Estimated by a model fitted to DFT

We ran ML-estimated r²SCAN+rVV10 on the face-centered cubic Rh(100)/cubic CsPbF3(100) interface (remark: this method failed a lab check: work of separation) and found that its work of separation is 0.92 J m-2. When La(001) on Ta-ended TaN(0001) (ε-TaN structure) is calculated with ML-estimated r²SCAN+rVV10 (remark: this method has passed no lab check, and failed one on pairs that react), the work of separation is 3.57 J m-2. When the rhombohedral Ga2O3(10-11)/rhombohedral MgCN2(01-12) interface is calculated with ML-estimated r²SCAN+rVV10, the work of separation is 0.97 J m-2. We ran ML-estimated r²SCAN+rVV10 on the body-centered cubic Li(100)/orthorhombic TiSi(001) interface and found that its work of separation is 1.79 J m-2. When the α-CaF2(111)/cubic Si(100) interface is calculated with ML-estimated r²SCAN+rVV10, the work of separation is 0.58 J m-2. We ran ML-estimated r²SCAN+rVV10 on Pm-3m YAg(110) on R-3m BaTiF6(01-12) (remark: this method failed a lab check: work of separation) and found that its work of separation is 1.32 J m-2. We ran ML-estimated r²SCAN+rVV10 on the orthorhombic Pt2Ge3(100)/trigonal InSiTe3(0001) interface (remark: this method failed a lab check: work of separation) and found that its work of separation is 1.05 J m-2. We ran ML-estimated r²SCAN+rVV10 on Fm-3m NdTe(100) on R-3m RbTmO2(0001) (remark: this method failed a lab check: work of separation) and found that its work of separation is 0.23 J m-2. We ran ML-estimated r²SCAN+rVV10 on P6/mmm YCu5(10-10) on Pmn21 Cu2HgSiSe4(010) (remark: this method failed a lab check: work of separation) and found that its work of separation is 1.78 J m-2. We ran ML-estimated r²SCAN+rVV10 on the body-centered cubic Ta(110)/cubic LaMg2(100) interface and found that its work of separation is 2.54 J m-2. When the tetragonal Zr2Si(101)/NaCl-type TbAs(100) interface is calculated with ML-estimated r²SCAN+rVV10, the work of separation is 1.93 J m-2. We ran ML-estimated r²SCAN+rVV10 on I4/mcm Fe2B(101) on Pnma MoGe2(001) and found that its work of separation is 3.44 J m-2. When Cmcm V2B3(010) on Fddd Ag2SO4(001) is calculated with ML-estimated r²SCAN+rVV10 (remark: this method failed a lab check: work of separation), the work of separation is 2.6 J m-2. When the hexagonal MgB2(10-11)/tetragonal WSi2(101) interface is calculated with ML-estimated r²SCAN+rVV10, the work of separation is 3.97 J m-2. We ran ML-estimated r²SCAN+rVV10 on the hexagonal CdSe(10-10)/tetragonal BaSe3(100) interface and found that its work of separation is 0.76 J m-2. We ran ML-estimated r²SCAN+rVV10 on the inverse perovskite Ti3InN(100)/hexagonal MoTe2(0001) interface (remark: this method failed a lab check: work of separation) and found that its work of separation is 1.08 J m-2.